Output of a DFT surrogate for real and hypothetical materials (not calculations):

crystal & space group & functional & remark & result \\
\hline
ZnO₂H₂(001) with a Cu₂GeTe₃(010) overlayer & - & ML-r²SCAN+rVV10 with HSE06 band edges & this method failed a lab check & electron barrier 1.73 eV \\
Ba₈Ti₇Ga₁₆SiS₄₈ & P1̄ & ML-r²SCAN+rVV10 & - & bulk modulus 38.5 GPa \\